Estimated by a model fitted to DFT

Within ML-HSE06, potassium in place of one silicon atom beside beryllium in place of one carbon atom in 4H-SiC (remark: shallow levels aren't counted) is found to have a E_C − ε(+1/0) of 2.09 eV.